glassy GaO₁.₂₆₅N₀.₁₅₆ / ML-DFT-r2SCAN (remark: a learned potential made the glass) / static dielectric constant 12
triclinic C₁₀H₁₀P₂O₈Se₂Mn [P1̄] / ML-r2SCAN+rVV10 / shear modulus 10 GPa
Hf₂Ga in contact with GaN(101̄0) / ML-r2SCAN with HSE06 band edges (remark: this method failed a lab check) / electron barrier 0.6 eV
triclinic Tl₄YO₄I(001) slab [P1̄] / ML-r2SCAN+D4 / ionization energy 5.3 eV
orthorhombic CaLu₂O₄ [Cmcm], oxygen diffusing interstitially, ion charge: -2, path: the easiest / ML-HSE06 on a learned potential's paths / migration barrier 0.4 eV
hexagonal Ta₃Sb₃I₂O₁₈ [P6₃] / ML-r2SCANh / static dielectric constant 18
orthorhombic K₃CoCl₅ [Pnma] / ML-r2SCAN+U+rVV10 and HSE06 / static dielectric constant 5.6
monoclinic Rb₂Sr₁₀Ca₅Cu₂Au [C2/m] / ML-r2SCAN+rVV10 / plasma frequency 2.1 eV
glassy Ge₂₄Si₆S₁₁Te₅₄Se₅ / ML-DFT-HSE06 (remark: a learned potential made the glass) / predicted gap without tail states 1.5 eV
glassy 28.1Al₂O₃–48.4HfO₂–20.9SiO₂–2.6Ta₂O₅ (mol%) / ML-r2SCAN+rVV10 (remark: a learned potential made the glass) / formation energy -3.4 eV/atom
junction between GaAs₁₋ₓSbₓ (x = 0.5) and In₀.₆₂₅Al₀.₃₇₅As₀.₄₃₇₅P₀.₅₆₂₅, strained to InP (001) / ML-HSE06+SOC (remark: this method failed a lab check) / hole barrier from the first layer into the second 0.8 eV
junction between β-AlGaO₃ and β-(AlₓGa₁₋ₓ)₂O₃ (x = 0.375), strained to β-Al₀.₅Ga₁.₅O₃ (2̄01) / an ML model of a dielectric-dependent hybrid+SOC (remark: this method failed a lab check) / electron barrier from the first layer into the second -0.3 eV
cubic InAs [F4̄3m], interstitial palladium / an ML model of the study of a defect (r2SCAN, against HSE06's band edges) (remark: further charges may be stable) / defect's formation energy in mid-gap, under the growth that favours it 1.5 eV
glassy 82.4SiO₂–14.1Al₂O₃–3.5Y₂O₃ (mol%) / ML-DFT-r2SCAN (remark: a learned potential made the glass) / predicted gap with tail states 4.8 eV
trigonal Li₅Dy₂MgBS₈ [P3̄1m] / ML-r2SCAN+rVV10 (remark: without LO-TO splitting) / highest zone-center phonon frequency 640 cm-1
glassy Si₀.₈₇Sc₀.₁La₀.₀₃O₁.₀₂₉N₀.₆₀₄ / ML-DFT-HSE06 (remark: a learned potential made the glass) / predicted gap with tail states 4.3 eV
film of GaTi on amorphous HfO₂ / ML-DFT-r2SCAN (remark: a learned potential made the glass) / unrelaxed work of separation 2.3 J/m²
tetragonal Sc₃MgPd₄(101) slab [I4/mmm] / ML-DFT-r2SCAN / surface energy 1.4 J/m2
Cs4H2FCl [P2/m] / ML-r2SCAN+rVV10 / mean electron effective mass 0.6 m_e
K(110)/Li₃PO₄(110) interface / ML-r2SCAN+rVV10 with HSE06 band edges / electron barrier 2.6 eV
SiO₂/HfO₂ (amorphous, oxide dipole layer with Li/Sc = 75/25) / ML-DFT-r2SCAN (remark: a learned potential made the glass; this method failed a lab check; the HfO2 is largely crystalline) / threshold shift -0.72 V
NbSe₂/single-layer HfS₂ junction / ML-r2SCAN+rVV10 with HSE06 band edges (remark: this method failed a lab check) / electron barrier 0.8 eV
LiBrF2 [R-3m] / ML-DFT-r2SCAN / hole mass 2.1 m_e
TiS₂/single-layer BiOCl junction / ML-r2SCAN+rVV10 with HSE06 band edges (remark: this method failed a lab check) / electron barrier 1.3 eV